Estimates, from a fitted model

compound | ML-estimated linear thermal expansion coefficient [×10⁻⁶ K⁻¹]
Ag2CoMnO4, 9
Rh3C, 8
Hf5Ga2.78Sn0.22, 10
Cr0.08Ir0.92O2, 4.7
Fe2As0.636Al0.102Si0.102, 13
Y2InSi2, 13
Tb6Ni2CO13, 10
Ru0.04Fe0.96, 11
Pb0.9Cd0.1Te (#225), 21
Fe0.8Mn0.2, 12
Ca4ErBi3O10, 11
Al3Sn, 20
SmI0.06F2.94, 19
Hf0.9Zr0.1C0.96, 7.1
Cu6Pb5, 20
Sc2Ge2O7, 3.9
NbIn, 9
Rb3CoO3, 25
Mg3Ni4.99Cu0.01O8, 11
KBa2In4Mo4Au5, 14
Ir2Sn, 9
YbFe3Si2Ge2, 12
VZrCl7, 24
V0.6Hf0.4N0.88 (#225), 9
PdP7, 9
NiCu3Al, 15
Y2As4O13, 6.2
Ca3Al2Si6O18, 6.2
HCeO2, 12
As0.15Cr2.85O4, 7.1
Na3YbSi2Mo2O13, 10
BaNd9Fe3S2O25, 9